Mg2STe [No. 122] by ML-DFT-HSE06 → predicted SOC-corrected band gap 3.11 eV
C12H36Br2P4W [No. 121] by ML-r²SCAN+rVV10 → predicted SOC-corrected band gap 1.53 eV
C7H10NO6P [No. 2] by ML-DFT-HSE06 → predicted SOC-corrected band gap 4.63 eV
TlPdO2 [P2/m] by ML-DFT-HSE06 → predicted SOC-corrected band gap 0.99 eV